Estimates, from a fitted model

# ML-estimated band gap [electron volts]; ML-estimated atomic volume [Å³]
SrY$_{2}$Sn$_{1.8}$Ge$_{1.2}$S$_{10}$ 2.2, 23.1
RhPS$_{0.9}$Se$_{0.1}$ 1.3, 15.13
Sm$_{0.9}$Gd$_{0.1}$NbO$_{4}$ 4.8, 12.89
Cd0.9Zn0.1P2 2.0, 22.8
CsTbSi$_{2}$Te$_{6}$ 1.3, 35.6
Ge$_{0.95}$Si$_{0.05}$As 0.9, 22.9
KGaS$_{2}$ 3.7, 24.9
K$_{2}$PtSe$_{2}$ 1.6, 26.9
GaSnTe (#166) 0.9, 30.7
Ge$_{0.02}$Si$_{0.98}$O$_{2}$ 8.5, 12.92
Ca4Sb2Si2S3O8 3.3, 16.67
CsPb2Cl1.36F3.64 4.9, 21.8
CsCrP$_{2}$O$_{7}$ 3.2, 14.13
Zn$_{0.88}$Co$_{0.12}$O 3.2, 11.86
Cs$_{2}$In$_{2}$PdSe$_{6}$ 1.6, 32.3
Zr$_{0.997}$P$_{0.003}$O$_{2}$ 5.4, 11.42
B2ZrF2(SO3)2 4.7, 13.96
As0.1B0.9PS4 3.0, 22.7
Cs2SnBr0.42Cl5.58 4.3, 31.3
Cs$_{2}$Te$_{0.02}$PdSe$_{7.98}$ 1.5, 31.2
Sr$_{2}$Er$_{2}$Ga$_{4}$S$_{11}$ 3.0, 22.4
Er$_{3}$Mg$_{0.5}$Ge$_{0.01}$Si$_{0.99}$S$_{7}$ 2.7, 20.4
K$_{3}$Sm(SiS$_{4}$)$_{2}$ 3.2, 26.2
Cs$_{2}$AgBi$_{0.3}$In$_{0.7}$Br$_{6}$ 2.3, 35.1